Surrogate-model predictions

[ML-predicted HSE06] diamond cubic Si in Fd-3m, complex of the Sb_Si substitutional defect and Ag on the Si sublattice at nearest-neighbour separation (remark: shallow levels aren't counted): transition level below conduction band (0/-1) = 0.35 eV